{"compound": "SrW2O6(TeO3)", "space_group": "Pnma", "method": "ML-DFT-HSE06", "estimated band gap [eV]": 4.20}
{"compound": "La2AgGaSe5", "space_group": "Cmc21", "method": "ML-DFT-HSE06", "estimated band gap [eV]": 1.48}
{"compound": "AgBiMgTe3", "space_group": "P21/m", "method": "ML-DFT-HSE06", "estimated band gap [eV]": 0.98}
{"compound": "BaGa8Ag8BiP", "space_group": "F-43m", "method": "ML-HSE06 with spin-orbit coupling", "estimated band gap [eV]": 0.00}
{"compound": "KYMgCdSeS3", "space_group": "R3m", "method": "ML-DFT-HSE06", "estimated band gap [eV]": 2.81}
{"compound": "In2Ga3Bi", "space_group": "C2/m", "method": "ML-DFT-HSE06", "estimated band gap [eV]": 0.00}
{"compound": "Y2KSiO4", "space_group": "Pmn21", "method": "ML-evGW0", "estimated band gap [eV]": 1.74}
{"compound": "La2Pd2O7", "space_group": "Fd-3m", "method": "ML-DD-RSH-CAM with spin-orbit coupling", "estimated band gap [eV]": 2.38}
{"compound": "Mg3IrO5", "space_group": "P-421m", "method": "ML-DFT-HSE06", "estimated band gap [eV]": 1.07}
{"compound": "C7H6CuN5", "space_group": "P21", "method": "ML-DFT-HSE06", "estimated band gap [eV]": 3.12}
{"compound": "barium tetragermanate-type BaSi4O9", "space_group": "P321", "method": "ML-DFT-HSE06", "estimated band gap [eV]": 6.48}
{"compound": "Pt3Tl2", "space_group": "C2/c", "method": "ML-DFT-HSE06", "estimated band gap [eV]": 0.00}